At the ML-r2SCAN+rVV10 level, 2L-MgGa2Se4 (remark: this method failed a lab check) shows a work of separation of 0.246 J/m². At the ML-r2SCAN+rVV10 level, 2L-ZrNI (remark: this method failed a lab check) shows a work of separation of 0.261 J/m². At the ML-r2SCAN+rVV10 level, 2L-CrCu2S4 (remark: this method failed a lab check) shows a work of separation of 0.321 J/m². According to ML-r2SCAN+rVV10, 2L-SiSe (remark: this method failed a lab check) has a work of separation of 0.292 J/m².